ML-r²SCAN+rVV10 gives a (0001)-oriented surface of Pd2ScW (P-6m2, hexagonal) a work function φ of 4.01 eV. ML-r²SCAN on a learned potential's paths gives diffusion of interstitial Mg in Mg2Pd3Ga (P-3m1, trigonal) (path: the easiest) a migration energy of 0.30 eV. ML-DD-RSH-CAM predicts that Ca_Na in antifluorite Na2O (remark: further charges may be stable) has a (0/1-) charge transition level above the VBM of 6.14 eV. ML-r2SCAN gives a single phosphorus impurity atom in Ti (P6_3/mmc, hexagonal) an enthalpy of solution from the pure element of -1.82 eV.